{"compound": "Sr3Sc2WO9", "space_group": "P63mc", "system": "at 300 K", "method": "ML-r2SCAN+U", "median phonon lifetime (heat-carrying modes) [ps]": 1.53}